These calculated values have been blurred a little, so none is exact.

Note that the approximate DFT-r2SCAN segregation energy (from the interior of Al0.5Ga0.5As) for Al- or Ga-site B at the Al0.5Ga0.5As-on-GaAs(001) interface (1.56×10¹⁴/cm²) is about 0.02 eV.
If approximate r²SCAN (VASP, relaxed) is used for In_Si at the a-Ti0.33Si0.67/Si contact (plane 4, site 1, 4 Si neighbours, sample 2), the resulting segregation energy from the bulk is about -0.14 eV.
The approximate r²SCAN (VASP, unrelaxed, k points: 4) shift of the electron barrier for As_Si at the a-Ti0.50Si0.50/Si contact (plane 5, site 1, 4 Si neighbours, sample 11) is -0.55 eV.
If approximate r²SCAN+rVV10 with HSE06 band edges is used for orthorhombic Sb2S3(100) with a trigonal Si3N4(10-10) overlayer, the resulting valence offset (film less substrate) is about 0.02 eV.
For Na on Cu's site next to Zn on Cu's site in Cu2O (Pn-3m), the binding energy (positive if they attract) (Fermi level at the valence band's top) expected from approximate DFT-HSE06 is about 0.15 eV.
The predicted transition level below conduction band (+1/-1) for the strontium–niobium complex (Sr_Hf–Nb_Hf) in monoclinic HfO2 (#14) (remark: the host may rearrange around Nb_Hf–Sr_Hf(+1)), using approximate DFT-HSE06, is 4.93 eV.
For a system consisting of cubic AlSb(111)B with a rhombohedral Bi4Te3(10-14) overlayer, the approximate r²SCAN+rVV10 with HSE06 band edges valence offset (film less substrate) is 0.5 eV.
The approximate DFT-r2SCAN migration barrier (in all three dimensions) for gold-vacancy-assisted migration of gold-site manganese in Au is 0.79 eV.
With exchange and correlation described by approximate r²SCAN (Ansatz, on a learned potential's structure, coarse mesh), the segregation energy per defect for a Σ3(112) grain boundary in W with P in hole 1 is -0.82 eV.
For the hole barrier of the Ti5Sn3/6H-SiC(000-1) metal-semiconductor junction (remark: this method failed its lab check), approximate r²SCAN with HSE06 band edges yields about 1.76 eV.
We report the approximate DFT-HSE06 metastable transition level below conduction band (0/-1) for the vacancy–nitrogen complex (Va_O–N_O) in alpha-SnO as about -0.2 eV.
Based on approximate r²SCAN+rVV10 with HSE06 band edges, the hole barrier from the lower sheet into the upper for CdI2/PtSe2 bilayer (remark: this method failed a lab check: barrier for holes) is estimated at 0.69 eV.
Note on Pt on Si's site next to interstitial Si in diamond cubic Si (Fd-3m) (remark: Pt_Si–Si_i(+1) has rearranged away from the named sites): binding energy (positive if they attract) (Pt_Si(0) + Si_i(+1) → Pt_Si–Si_i(+1)) with approximate DFT-HSE06 is about 3.37 eV.
Approximate DFT-r2SCAN valence band offset (Si0.5Ge0.5 less Si) for the Si0.5Ge0.5/Si(111) interface (remark: the alloy is an ordered stand-in): 0.36 eV.
Our approximate DFT-r2SCAN estimate of the lowest energy found relative to the nearest pair (charge +3, 4.74 Å apart) for the vacancy–fluorine complex (Va_O–F_O) in rhombohedral perovskite AlLaO3 is -0.3 eV.
